# Neural-network predictions for real and hypothetical materials (not simulated directly)

Calculations on Y and Mn on each other's sites in Y3ScMn (P-31m) (charge: 0) with ML-r²SCAN yield a site-exchange energy for two neighboring atoms of 1.3 eV.
With ML-r²SCAN, we obtain for La2TaS6 (Pmn21) an elastic shear modulus of 33 GPa.
Calculations on AsO2 (Pnma, No. 62) with ML-r²SCAN+rVV10 (remark: without LO-TO splitting) yield a highest Γ-point phonon frequency of 992 cm-1.
Calculations on the Ni2Ba4O7 (131) surface (Cmmm, No. 65) with ML-r²SCAN yield a valence band maximum below the vacuum level of 3.1 eV.
With ML-r²SCAN+U, we obtain for C11H16O8 (P21) an electron effective mass m* of 11 m0.
Calculations on the (001) surface of PuGa (Cmcm) with ML-r²SCAN yield a workfunction of 3.3 eV.
With ML-r²SCAN+rVV10 with HSE06 band edges, we obtain for Ni(111) deposited on KBr(110) (rock salt structure) an n-type barrier height of 2.1 eV.
Calculations on InAlAs (In fraction 0.4375)/InAlP (In fraction 0.75), strained to AlAs0.3125Sb0.6875 (001) with ML-HSE06+SOC (remark: this method failed a lab check) yield an electron barrier from the first layer into the second layer of 0.1 eV.
Calculations on amorphous SiO2/HfO2 with a mixed-oxide dipole layer (75% Y, 25% U) with ML-r²SCAN (remark: a learned potential made the glass; this method failed a lab check; the HfO2 is largely crystalline) yield a ΔV_th of -0.28 V.
With ML-r²SCAN+rVV10, we obtain for BL CaHI (remark: this method failed a lab check) a work of separation W_sep of 0.23 J m-2.
Calculations on NiCrO3·2H2O (P21/c, No. 14) with ML-r²SCAN+U yield a bulk elastic modulus of 68 GPa.
With ML-r²SCAN+rVV10 with HSE06 band edges, we obtain for the GeTe(110) (Fm-3m)/InVO4(010) (Cmcm) interface, fit 2 a hole barrier from the film into the substrate of 3.7 eV.
Calculations on the Na2S(111) (Fm-3m)/SiO2(10-10) (P3221) interface with ML-r²SCAN+rVV10 with HSE06 band edges yield a hole barrier from the film into the substrate of 3.0 eV.
Calculations on the NiHgBaF6 (21-31) surface (P-31c, No. 163) (from the bulk band edges) with ML-r²SCAN+U yield a valence band maximum below the vacuum level of 7.0 eV.
Calculations on Ag2MgBaCs2I8 (Amm2, No. 38) with ML-r²SCAN+rVV10 (remark: without LO-TO splitting) yield a highest Γ-point phonon frequency of 220 cm-1.
With ML-r²SCAN, we obtain for Ru4TiZrGe2 (R-3m, No. 166) a clamped-ion permittivity ε_∞ computed with the r2SCAN functional of 29.